Machine-learning estimates for known or invented materials.

## Ca2PdPt8Sr in R-3m, no. 166
ML-r²SCAN results
estimated bandgap: 0.0 eV